Estimates, from a fitted model

For each compound: ML-estimated formation enthalpy [eV/atom]; ML-estimated thermal conductivity [W/(m K)]; ML-estimated bulk modulus K [GPa]
CoCl: -0.71 3.85 30.2
Cl₂O₉Si: -0.55 3.30 24.6
CsScI₄: -1.56 0.52 11.3
NaScH₂CO₅: -2.14 2.23 50
HAg3(RuO3)2: -0.76 2.10 122
InCl₃: -1.40 1.69 13.4
ScGa₂As₃: -0.66 4.40 64
Cs3Mg2FeF9: -3.26 1.49 52